README: all listed values are machine-learned estimates of what the stated method would give and should not be cited as calculations or measurements. Some random noise has been added.

Surrogate HSE06 puts the neutral binding energy (referenced to the two isolated neutral defects, positive if pairing is favoured) for the Ge vacancy as a nearest neighbour of the Bi-on-Ge substitution in SiGe, ordered as zinc blende (the real alloy is random) at 2.3 eV.
The entry for the interface between Ca(111) and Al-ended Ti2AlC(0001) (211 MAX structure) containing Mg at an areal density of 6.2 nm^-2 (remark: not checked against measurements) records the surrogate r2SCAN work of separation after relaxation as 1.1 J/m².
[surrogate r2SCAN] The film-substrate work of separation (including relaxation, with the impurity remaining on the surface where it is more stable) for Ta(110) on N-ended Ta2N(11-21) (ε-Fe2N structure) with N impurities at 7.8e14 cm⁻² between them (remark: not checked against measurements) is about 2.4 J/m2.
Going by surrogate HSE06, the neutral binding energy (referenced to the two isolated neutral defects, positive if pairing is favoured) for a single Nb atom replacing Si and the Fe_Ge substitutional defect on neighbouring sites in SiGe (F-43m) should be 2.4 eV.
The surrogate HSE06 trap binding energy (last interstitial only, all species neutral, positive if trapped) for Ni at an interstitial site attached to a single Al2V defect in germanium is about 2.8 eV.
This section concerns one S atom in place of a host Si atom located at the SiGe(001)/LuSi boundary (remark: an idealized interface), whose segregation energy (negative when the best interface site is more stable than a site inside the semiconductor) in surrogate r2SCAN is -1.2 eV.
The surrogate HSE06 prediction for the defect binding energy (pair and separate parts all uncharged, positive means bound) of Si with Al substituting for Si sitting right next to substitutional Zr is 0.45 eV.
Checked the surrogate HSE06 pair stabilization energy (energy saved by combining two neutral defects into a neutral complex) for the first-neighbour pair formed by Ru substituting for Te and Li at a site normally held by Te in monolayer MoTe2 and got 0.8 eV.
